Estimated by a model fitted to DFT

When a Pt (001)/anti-CdI2-structured Ta₂C (011̄1) stack is calculated with surrogate r2SCAN+rVV10 (remark: this method has passed no lab check, and failed one on pairs that react), the work of separation (WoS) is 5.1 J/m². When hexagonal YCu₅ (0001) on an orthorhombic CsCuO (010) substrate is calculated with surrogate r2SCAN+rVV10 (remark: this method failed a lab check: work of separation), the work of interfacial separation is 0.5 J/m². When Fm-3m TaN(100) on Pm-3m MgPd(100) is calculated with surrogate r2SCAN+rVV10, the work of interfacial separation is 2.8 J/m². We ran surrogate r2SCAN+rVV10 on a Bi (0001)/TiAl-terminated antiperovskite-structured Ti₃AlN (001) stack (remark: this method has passed no lab check, and failed one on pairs that react) and found that its work of separation (WoS) is 1.1 J/m².